Estimated by a model fitted to DFT

[ML-estimated HSE06 hybrid DFT] 3C-SiC (F-43m), vanadium (V, which isn't a vacancy) on Si's site next to interstitial Cr (remark: shallow levels aren't counted): trap level Et − Ev (2+/+) = 0.62 eV
[ML-estimated HSE06 hybrid DFT] α-quartz silica (#154), (Sc_Si–Beᵢ) defect complex: Eb (positive if bound) for neutral defects = 4.54 eV